Crystal, Symmetry, Functional, Electronic contribution to the dielectric constant
K2NiSb2, Cmcm, ML-HSE06, 8.3